Rough figures, taken from calculations and perturbed at random.

In this work, the binding energy (positive if they attract) (between neutral defects) for O on S's site next to Re on Mo's site in 2H-MoS2 (P63/mmc) (remark: the donor level of Re_Mo is probably too deep) at the approximate HSE06 level is about 0.18 eV.
Within the approximate r2SCAN+rVV10 with HSE06 band edges approximation, the conduction offset (film less substrate) for the R-3m BaTiF6(11-20)/Fm-3m NaBr(110) heterointerface takes the value about -3.05 eV.
At the approximate HSE06 level, the binding energy (positive if they attract) (between neutral defects) for Sr on Hf's site next to Zr on Hf's site in monoclinic HfO2 (P21/c) (remark: the host may rearrange around Sr_Hf(0)) is about -0.3 eV.
Note on the complex formed by a zinc vacancy and gallium-site tin in InGaZnO4 (IGZO) (P2/m, ordered arrangement of the alloy atoms) (remark: the host may rearrange around Sn_Ga–v_Zn(+2); a lower state of Sn_Ga–v_Zn(+2) may be missing): transition level above valence band (+2/-1) with approximate r²SCAN is -0.1 eV.
With the approximate HSE06 functional, the migration barrier (in all three dimensions) for interstitial phosphorus diffusion in GaSb (gallium antimonide) (F-43m, zinc-blende, q=+1) works out to 0.75 eV.
Within approximate r²SCAN, the binding energy (positive if they attract) (Hf_Al(+1) + v_O(+2) → Hf_Al–v_O(+3)) for the complex formed by an oxygen vacancy and aluminum-site hafnium in α-alumina comes to about -1.38 eV.
[approximate r²SCAN] The migration barrier (along [0 0 1]) for interstitial beryllium diffusion in SiO2 (silica) (P3221, α-quartz, q=+2) is about 0.31 eV.
For the complex formed by hafnium-site silicon and oxygen-site nitrogen in HfZrO4 (HZO) (Pc, ordered arrangement of the alloy atoms), the approximate HSE06 binding energy (positive if they attract) (between neutral defects) is about 0.01 eV.
[approximate HSE06 + SOC] The electron barrier from the first layer into the second for the AlN/Ga0.6875Al0.3125N heterojunction on a (0001) AlN substrate is -1.1 eV.
Applied to Co migration by the vacancy mechanism in Ag (Fm-3m, fcc, on Ag's site, paired with a vacancy of Ag), approximate r²SCAN gives the solute-vacancy binding energy (positive if they attract) as about -0.04 eV.
The transition level above valence band (0/-2) that approximate HSE06 assigns to the complex formed by a hydrogen interstitial and yttrium-site calcium in C-type yttrium oxide is 3.62 eV.
Result for the complex formed by nitrogen-site phosphorus and nitrogen-site fluorine in α-gallium nitride, approximate HSE06 level, binding energy (positive if they attract) (between neutral defects): 0.58 eV.
Going by approximate r²SCAN, the binding energy (positive if they attract) (La_Hf(-1) + v_O(-2) → La_Hf–v_O(-3)) for the complex formed by an oxygen vacancy and hafnium-site lanthanum in HfZrO4 (HZO) (Pc, ordered arrangement of the alloy atoms) should be about 0.5 eV.
Evaluating the transition level below conduction band (+1/0) for the complex formed by aluminum-site zirconium and aluminum-site gallium in wurtzite aluminum nitride (P63mc) with approximate HSE06 gives 0.48 eV.
